Crystal	Space group	Case	Functional	Ionization potential [eV]
Li2O2	Pbca	(112) surface	ML-r²SCAN	4.21